Surrogate-model predictions

crystal & space group & system & method & result \\
\hline
silicon & - & nearest-neighbour pair of Cl at an interstitial site and the Ni interstitial & ML-estimated HSE06 & association energy for Cl_i(+1) + Ni_i(0) → Cl_i–Ni_i(+1) 0.27 eV \\
wurtzite GaN & - & single H interstitial adjacent to one Ga atom in an interstitial position & ML-predicted HSE06 & reaction energy gain for Ga_i(+1) + H_i(+1) → Ga_i–H_i(+2) 1.2 eV \\
4H-SiC & - & interstitial C next to interstitial Ni & surrogate HSE06 & binding energy (positive if they attract) (C_i(+1) + Ni_i(+1) → C_i–Ni_i(+2)) 1.22 eV \\
hexagonal La2O3 & P-3m1 & empty O lattice site as a nearest neighbour of the Zn-on-La substitution & surrogate HSE06 & binding energy of the 0 complex 0.63 eV \\
o-HfO2 & Pca21 & first-neighbour pair formed by Na substituting for Hf and a single C atom replacing O & ML-HSE06 & binding energy (positive if they attract) (C_O(+3) + Na_Hf(-3) → C_O–Na_Hf(0)) 2.83 eV \\
alpha-quartz SiO2 & - & one Nb atom in place of a host Si atom directly beside an interstitial O atom & ML-HSE06 & binding energy for E_F pinned at the conduction band's bottom -0.32 eV \\
rhombohedral perovskite LaAlO3 & - & In on La's site next to Mg on Al's site & surrogate HSE06 & binding energy of the complex formed via In_La(0) + Mg_Al(-1) → In_La–Mg_Al(-1) 0.19 eV \\
HfZrO4 & Pc & first-neighbour pair formed by N substituting for O and substitutional In on the Hf site, an ordered alloy & surrogate HSE06 & binding energy for In_Hf(-1) + N_O(+2) → In_Hf–N_O(+1) 0.77 eV \\
cubic BAs & - & nearest-neighbour pair of substitutional Si on the As site and a single F interstitial & ML-estimated HSE06 & complex binding energy with E_F at mid-gap 0.23 eV \\
zinc-blende GaAs & - & substitutional aluminum on the gallium sublattice paired with a silicon atom occupying an arsenic site & surrogate HSE06 & fixed-charge binding energy (q = 0) -0.09 eV \\
c-BN & - & Na interstitial and Mg substituting for B on neighbouring sites & surrogate HSE06 & binding energy of the 0 complex 1.3 eV \\
theta-Al2O3 & - & Cu at an interstitial site adjacent to C occupying one O site & ML-estimated HSE06 & reaction energy gain for C_O(0) + Cu_i(+1) → C_O–Cu_i(+1) 1.13 eV \\